Estimates for ideal, clean interfaces

Calculations on cubic AuZn(110) on a cubic KZnF3(110) substrate with ML-predicted r²SCAN+rVV10 (remark: this method failed a lab check: work of separation) yield an ideal work of separation of 0.81 J m⁻². Calculations on Heusler Co2MnSn(110) on a cubic RuAl(110) substrate with ML-predicted r²SCAN+rVV10 yield an ideal work of separation of 4.83 J m⁻². With ML-predicted r²SCAN+rVV10, we obtain for Pa-3 MgSe2(100) on I-4 BPO4(100) an ideal work of separation of 0.37 J m⁻². With ML-predicted r²SCAN+rVV10, we obtain for hexagonal Sm(0001) on a cubic YB12(111) substrate an ideal work of separation of 4.38 J m⁻². With ML-predicted r²SCAN+rVV10, we obtain for rhombohedral Bi(01-15) on an orthorhombic NiGe(101) substrate an ideal work of separation of 1.41 J m⁻². With ML-predicted r²SCAN+rVV10, we obtain for monoclinic Nb6C5(021) on a cubic AuZn(100) substrate an ideal work of separation of 2.66 J m⁻². With ML-predicted r²SCAN+rVV10, we obtain for cubic CoAl(110) on a trigonal BaMg2As2(0001) substrate (remark: this method failed a lab check: work of separation) an ideal work of separation of 1.48 J m⁻². With ML-predicted r²SCAN+rVV10, we obtain for ferroelectric orthorhombic ZrO2(100) on a cubic SnTe(100) substrate an ideal work of separation of 0.41 J m⁻². Calculations on cubic Cu3NbSe4(100) on a tetragonal HfO2(001) substrate with ML-predicted r²SCAN+rVV10 yield an ideal work of separation of 0.64 J m⁻². Calculations on Fddd TiGe2(010) on Pm-3m PrB6(111) with ML-predicted r²SCAN+rVV10 yield an ideal work of separation of 1.6 J m⁻². With ML-predicted r²SCAN+rVV10, we obtain for orthorhombic CuTe(001) on a hexagonal YGa2(11-20) substrate an ideal work of separation of 0.87 J m⁻². Calculations on P63/mmc Cr2AlC(10-10) on P-62m SrAs(10-10) with ML-predicted r²SCAN+rVV10 (remark: this method failed a lab check: work of separation) yield an ideal work of separation of 1.35 J m⁻². Calculations on Pbcn W2C(010) on Pm-3m YPt3(111) with ML-predicted r²SCAN+rVV10 yield an ideal work of separation of 4.38 J m⁻². Calculations on cubic RhSi(100) on a cubic ScS(100) substrate with ML-predicted r²SCAN+rVV10 yield an ideal work of separation of 1.7 J m⁻². With ML-predicted r²SCAN+rVV10, we obtain for P42/mnm SnO2(110) on Fm-3m NaF(100) an ideal work of separation of 0.91 J m⁻². With ML-predicted r²SCAN+rVV10, we obtain for tetragonal PdHg(110) on an orthorhombic W2C(111) substrate an ideal work of separation of 2.84 J m⁻².